Estimates from a network trained on simulations for materials that may not exist:

largely disordered AlPt–amorphous Al2O3 interface, with 2 O/nm² at the interface by ML-r2SCAN (remark: a learned potential made the glass) -> unrelaxed work of separation 2.8 J/m2